Approximate values from a learned model (not simulated directly).

When a bilayer of HfO2 is calculated with ML-r2SCAN+rVV10 (remark: this method failed a lab check), the interlayer separation energy is 0.43 J m⁻².
When a bilayer of CoGa2S4 is calculated with ML-r2SCAN+rVV10 (remark: this method failed a lab check), the interlayer separation energy is 0.28 J m⁻².